# Predictions of a model fitted to DFT (not simulated directly)

formula & symmetry & functional & remark & result \\
\hline
amorphous Si₀.₈₆Zr₀.₀₈Al₀.₀₆O₁.₉₇ & - & ML-r2SCAN+rVV10 & a learned potential made the glass & mean coordination of the cations 4.1 \\
Sr₆Hf₉Ti₆Sn₃Rh₈ & R3, rhombohedral & ML-r²SCAN & - & transverse sound speed 2.1 km/s \\
AgLa(SeO₃)₂ & Pnma, orthorhombic & ML-r2SCAN shifted to the HSE06 gap & - & onset of direct absorption at 10 per μm 5.5 eV \\
MoN(101̄0)/BaO₂(001) & - & ML-r2SCAN+rVV10 & - & interface dipole 0.4 eV \\